compound, space group, system, theory, result
Cm B4C(010) on C2/c Bi2Ti4O11(201), -, -, ML-r2SCAN+rVV10, shortest distance across 1.36 Å
Ba3Te2Se, P-3m1, -, ML-HSE06, electronic polarisability 33.7 Å³ per formula unit
Ag2MnTi3O8, P31c, -, ML-r2SCAN+U, lead of parallel spins over the best other order -4 meV per magnetic atom
Mn3Si2O5(OH)4, P-1, -, ML-r2SCAN+rVV10 and r2SCAN, elastic constant (C13) 51 GPa
CsLiPbSe2, R-3, -, ML-HSE06, predicted least direct gap 2.45 eV
ZnB4S7, C2, -, ML-r2SCAN+rVV10 and r2SCAN, electron Frohlich coupling 0.42
ordered Ba0.5Sr0.5NiSeF, P4mm, -, ML-r2SCAN, vibrational free energy (200 K) 3.5 meV/atom
BaY2Si2O7F2, P-1, for T = 300 K, ML-r2SCAN, frequency below which heat is carried (90%) 180 cm-1
trigonal Li2CeP2(0001)/trigonal La2O3(0001) junction, -, -, ML-r2SCAN+rVV10 with HSE06 band edges, conduction offset (film less substrate) -1.71 eV
Ba4In2Ge9Pd5, P-4m2, -, ML-r2SCAN, density 7.23 g/cm³
CaSc3Al8, R3m, -, ML-r2SCAN, width of hyperbolic range 0.000 eV
ScRh2RuZr, P4/mmm, -, ML-r2SCAN, Poisson ratio 0.311
Cr8Si3Hg3, Pmc2_1, -, ML-r2SCAN, sunlight absorbed by an opaque piece 46.4 %
C6H14AgIN2O4, P2_1/m, -, ML-r2SCAN+rVV10, density 2.47 g/cm³
Mg11Zr3Al6Pt2, P-6, -, ML-r2SCAN, lowest plasma frequency 1.71 eV
Ag2MgPbCl6, R-3, -, ML-r2SCAN+U+rVV10 shifted to the HSE06 gap, onset of direct absorption at 10 per μm 4.92 eV